Surrogate-model predictions

## monoclinic ordered Hf$_{0.5}$Zr$_{0.5}$O$_2$ in Pc, No. 7, pair made of zirconium-site boron and hafnium-site phosphorus (BZr–PHf), ordered mixed crystal
ML-predicted hybrid DFT (HSE06) results
complex binding energy (Fermi energy at the conduction band edge, > 0 is attractive): -0.13 eV

## ferroelectric orthorhombic HfO$_2$, pair made of oxygen-site fluorine and hafnium-site indium (FO–InHf)
ML-predicted hybrid DFT (HSE06) results
complex binding energy ((F$_{O}$-In$_{Hf}$)$^{2-}$ formed from F$_{O}^{1-}$ + In$_{Hf}^{1-}$, > 0 is attractive): 0.71 eV

## AlN, pair made of aluminum-site calcium and aluminum-site lanthanum (CaAl–LaAl)
ML-hybrid DFT (HSE06) results
complex binding energy (Fermi energy at the valence band edge, > 0 is attractive): -0.05 eV

## 4H-SiC, pair made of silicon-site beryllium and carbon-site selenium (BeSi–SeC)
ML-estimated hybrid DFT (HSE06) results
complex binding energy (Fermi energy at the conduction band edge, > 0 is attractive): 2.11 eV